Estimates, from a fitted model

For each compound: ML-estimated mean atomic volume [Å^3]; ML-estimated characteristic Debye temperature [K]; ML-estimated formation enthalpy per atom [eV/atom]; ML-estimated Young's modulus [GPa]; ML-estimated highest optical mode frequency [cm-1]
tetragonal Sr17Y16Zn8Pd4O57 (space group I4/m) = 13.58, 431, -2.99, 163, 670
K2GdAlSi4O12 = 14.51, 483, -3.21, 97, 1100
Ce7Si2Pd4 (space group P21/c) = 24.9, 185, -0.81, 61, 280
Ca2PH8C5NO8 = 10.18, 375, -1.27, 39.1, 3000
FePb2F7 = 14.54, 246, -2.47, 58, 560
NiBaB2 = 16.74, 335, -0.28, 108, 810
SrLiBSe3 = 23.3, 221, -1.22, 41.3, 790
Cu(ZnSe)2 = 20.2, 262, -0.61, 73, 240
hexagonal MnGeAu (space group P63mc) = 17.03, 204, -0.15, 74, 220
La3InNiSe7 (space group P63) = 25.8, 221, -1.60, 65, 260
CsCrH3 = 17.49, 217, -0.17, 28.8, 1500
K3Gd0.2Lu0.8B2O6 = 14.56, 361, -2.77, 68, 1300
Sc3InSe6 = 24.4, 256, -1.56, 71, 280
CaEu2CoO5 = 12.86, 373, -2.91, 151, 630
La4P9Rh7.75Ir0.25 = 17.01, 347, -1.14, 177, 390
BaFeBiF = 23.9, 207, -1.69, 64, 270
AgYbF4 = 13.47, 281, -3.19, 77, 460
Ba4Ga2ZnS6Br4 = 28.0, 217, -1.86, 45.8, 400
TlFePdCl5 = 25.6, 150, -0.99, 20.7, 350
RbHCdSO5 = 13.74, 288, -1.68, 48.3, 2200
K2YbBeF7 = 14.96, 324, -3.68, 60, 730
Li3MgP2HO8 = 9.72, 617, -2.60, 113, 1800
Sm0.15Ho0.85P4NS12 = 25.0, 218, -0.56, 24.2, 840
FeHg2TeSe2Cl5 (space group P21/c) = 26.9, 145, -0.66, 24.3, 340